Rough figures, taken from calculations and perturbed at random

{"compound": "HfZrO4", "space_group": "Pc", "system": "Ga on Hf's site next to a vacancy of O, an ordered alloy", "method": "approximate DFT-HSE06", "remark": "the host may rearrange around Ga_Hf(+1)", "binding energy of the complex (energy cost of separating the pair) for Fermi level at the host's own trapped hole's level [eV]": 0.99}
{"compound": "SiC", "space_group": "F-43m", "system": "vacancy-assisted diffusion of substitutional nitrogen on carbon sites, 3C, q=+2, unpaired electrons: 1", "method": "approximate DFT-r2SCAN", "three-dimensional migration energy [eV]": 3.89}
{"compound": "alpha-Al2O3", "system": "defect pair of a substitutional silicon impurity at the aluminum site and a hydrogen interstitial defect (Si_Al–H_i)", "method": "approximate DFT-HSE06", "binding energy of the complex (energy cost of separating the pair) for neutral defects [eV]": 2.78}
{"compound": "c-Si", "system": "defect pair of a substitutional bismuth atom and a substitutional carbon atom (BiSi–CSi)", "method": "approximate DFT-HSE06", "E_CBM - E(+1/0) [eV]": 0.41}